ML-r2SCAN with HSE06 band edges gives Be_i in CdBe2S3 in Fdd2 (defect formation energy minimized over growth conditions) (remark: further charges may be stable) a charge-state +1 formation energy (E_F at the VB maximum) of 1.3 eV.
ML-r²SCAN predicts that ScPd7Ge2 in I4/mmm has a plasma frequency along the direction where it is lowest of 3.7 eV.
ML-r2SCAN + SOC gives Ba7Sr7Li5YS18 in R3 a valence-band linear Rashba/Dresselhaus spin-splitting coefficient of 0.066 eV Å.
ML-r²SCAN gives ErO(NO3) in Aem2 a maximum energy harvesting figure of merit of 1.8 GPa.
ML-r²SCAN gives Sr2NiAg3 in Cm a plasma frequency along the direction where it is lowest of 3.1 eV.
ML-r2SCAN+U predicts that Be2Ge3O8 in P2/m has a predicted a_V (lowest direct gap) of -10.2 eV.
ML-r²SCAN gives LaLiOTe in P-1 a 33 component of the elastic stiffness tensor in Voigt notation of 84 GPa.
ML-r²SCAN gives ScZr2GaC in P4/mmm a max. phonon frequency of 607 cm⁻¹.